{"compound": "TiGe7O16", "space_group": "Cc", "method": "ML-r2SCAN", "compression modulus [GPa]": 52}
{"compound": "Li16V3S11", "space_group": "R-3m", "method": "ML-r²SCAN+rVV10", "compression modulus [GPa]": 54}